Rough figures, taken from calculations and perturbed at random

According to approximate r2SCAN, interstitially diffusing Sb in the +1 charge state in InP in F-43m (zinc-blende) has a rate-limiting migration barrier (in all three dimensions) of 0.88 eV.

At the approximate r2SCAN level, migration of interstitial hafnium in SrTiO3 in I4/mcm (tetragonal, charge +3, unpaired electrons: 1) shows an activation energy for migration (in all three dimensions) of 2.3 eV.

According to approximate HSE06, Si_i^+2 in garnet Y3Al5O12 (remark: 1 of the search's elastic bands or relaxations gave no result, which could hide a lower path; In r2SCAN a form with the displaced host atom further from the guest, or the host further rearranged, lies up to 0.4 eV below the lowest compact form) has a hopping barrier for long-range diffusion (in all three dimensions) of 0.99 eV.

At the approximate HSE06 level, the Ta interstitial in charge state +2 in HfO2 in Pca21 (polar orthorhombic, unpaired electrons: 1) (remark: r2SCAN's barrier changed by +0.33 eV from the smaller supercell to the larger, so it may not be converged in the cell's size) shows an activation energy for migration (along [0 0 1]) of 2.7 eV.

According to approximate HSE06, the C interstitial carrying total charge -2 in Al2O3 in R-3c (corundum) has a migration barrier (in all three dimensions) of 2.17 eV.

At the approximate HSE06 level, diffusing K interstitials with charge +1 in SnO in P4/nmm (tetragonal) shows an energy barrier for diffusion (excluding formation) (within the (0 0 1) plane) of 0.47 eV.

According to approximate r2SCAN, the Cl_O-V_O pair in charge state +3 in rhombohedral LaAlO3 (remark: The guest and the vacancy have formal charges of one sign, so they may repel, and be kept together only by the definition) has a migration barrier (in all three dimensions) of 0.69 eV.

At the approximate r2SCAN level, the interstitial Ni atom carrying total charge +2 in wurtzite AlN (unpaired electrons: 2) shows a long-range migration barrier (within the (0 0 1) plane) of 1.78 eV.

At the approximate HSE06 level, interstitially diffusing Au in charge state +1 in rutile TiO2 shows a hopping barrier for long-range diffusion (along [0 0 1]) of 0.65 eV.

At the approximate r2SCAN level, the As_Si–V_Si complex with charge +1 in 4H-SiC (remark: The program warned of excitonic_instability at the lowest form or on the highest hop, so an electronic state may not be the lowest; At the highest saddle the closed shell isn't the lowest electronic state; If the spin changes on the way, to 2 unpaired electrons, the barrier in r2SCAN could be as low as 5.51 eV) shows a rate-limiting migration barrier (at least along [1 2 0]) of 5.87 eV.

According to approximate r2SCAN, B_i with charge +3 in orthorhombic Si2N2O has a migration enthalpy (along [0 0 1]) of 1.67 eV.

At the approximate HSE06 level, Al in interstitial configuration in the +1 charge state in GaN in P63mc (wurtzite) shows an energy barrier for diffusion (excluding formation) (within the (0 0 1) plane) of 1.29 eV.

According to approximate HSE06, Sb on interstitial sites, q = -1 in La2O3 in P-3m1 (hexagonal) has a migration enthalpy (within the (0 0 1) plane) of 0 eV.

According to approximate r2SCAN, vacancy-mediated Zr_Ga (V_Ga partner) carrying total charge -2 in zinc-blende GaSb has an energy barrier for diffusion (excluding formation) (at least along [1 2 -1]) of 1.2 eV.

At the approximate HSE06 level, Na atom at an interstitial site carrying total charge +1 in Y2O3 (bixbyite) shows a kinetic barrier to long-range diffusion (in all three dimensions) of 1.28 eV.

At the approximate r2SCAN level, vacancy-assisted Si on Ti sites (with V_Ti) in Ti (hcp) shows a migration energy (within the (0 0 1) plane) of 1.26 eV.

According to approximate r2SCAN, migration of interstitial tin in Sc2O3 in Ia-3 (bixbyite, charge 0) has a long-range migration barrier (in all three dimensions) of 2.77 eV.

According to approximate r2SCAN, Pt_Ni–V_Ni pair in fluorite-type NiSi2 (remark: In r2SCAN the search met a form with two or more host atoms on other elements' sites, 3.0 eV under the path's top; The r2SCAN search in 96 sites also met a path whose top is at only about 2.9 eV) has an activation energy for migration (in all three dimensions) of 4.03 eV.

At the approximate r2SCAN level, the +2 state of interstitial Fe in MgO in Fm-3m (rock-salt, unpaired electrons: 4) shows a migration barrier (in all three dimensions) of 0.15 eV.

According to approximate r2SCAN, S_i(+2) in rutile GeO2 has an activation energy for migration (along [1 1 0]) of 2.17 eV.

At the approximate r2SCAN level, interstitial Ti with charge +1 in AlAs in F-43m (zinc-blende, unpaired electrons: 3) shows a migration energy (in all three dimensions) of 1.63 eV.

At the approximate r2SCAN level, Ge(Au) diffusing via V(Au) in Au (fcc) shows a migration barrier (in all three dimensions) of 0.32 eV.

According to approximate HSE06, the +2 state of Be interstitial in zinc-blende BAs has a migration barrier (in all three dimensions) of 1.53 eV.

According to approximate HSE06, the interstitial In atom, q = +3 in ZnO (wurtzite) (remark: r2SCAN's barrier changed by +0.34 eV from the smaller supercell to the larger, so it may not be converged in the cell's size) has a diffusion barrier (within the (0 0 1) plane) of 1.02 eV.

According to approximate r2SCAN, Ni interstitial in the 0 charge state in zinc-blende CdTe (remark: The lowest form's or the saddle's largest moves, in the smaller cell and then in HSE06, add up to over 0.8 Å, so HSE06's value is less sure) has a migration barrier (in all three dimensions) of 0.22 eV.

According to approximate r2SCAN, the Br interstitial in charge state +1 in β-Ga2O3 has a migration barrier (along [0 1 0]) of 0.04 eV.

According to approximate r2SCAN, interstitial gold diffusion in CaF2 in Fm-3m (fluorite-type, charge -1) (remark: In r2SCAN a form with the displaced host atom further from the guest, or the host further rearranged, lies up to 0.6 eV below the lowest compact form; The lowest form's or the saddle's largest moves, in the smaller cell and then in HSE06, add up to over 0.8 Å, so HSE06's value is less sure) has a diffusion barrier (within the (1 1 1) plane) of 0.04 eV.

At the approximate r2SCAN level, diffusing P interstitials in the +1 charge state in bulk hexagonal BN (unpaired electrons: 2) shows a migration barrier (within the (0 0 1) plane) of 0.28 eV.

According to approximate r2SCAN, the C interstitial, q = +4 in rhombohedral YOF (remark: In r2SCAN a form with the displaced host atom further from the guest, or the host further rearranged, lies up to 0.2 eV below the lowest compact form; In r2SCAN the search met a form with two or more host atoms on other elements' sites, 1.8 eV under the path's top) has a diffusion barrier (within the (0 0 1) plane) of 1.02 eV.

At the approximate r2SCAN level, vacancy-assisted Pt on Nb sites (with V_Nb) in Nb in Im-3m (bcc) shows a long-range migration barrier (in all three dimensions) of 1.79 eV.

At the approximate r2SCAN level, Zn interstitial in charge state +2 in LiTaO3 in R3c (rhombohedral) shows a long-range migration barrier (within the (0 0 1) plane) of 1.55 eV.

At the approximate r2SCAN level, diffusing Ga interstitials in charge state +1 in ZnS (zinc-blende) shows a diffusion barrier (in all three dimensions) of 0.33 eV.